Machine-learning estimates for materials that may not exist (not calculations).

Crystal; Space group; Case; Method; kL (no isotope scattering) [W m⁻¹ K⁻¹]
Ba4Sn4Os3PdO24; P-62m; at 300 K; ML-DFT-r2SCAN; 3.08